Machine-learning estimates for possibly hypothetical materials.

According to ML-r²SCAN, amorphous P29Sb10Te61 (remark: a learned potential made the glass) has a low-frequency dielectric constant of 32.8.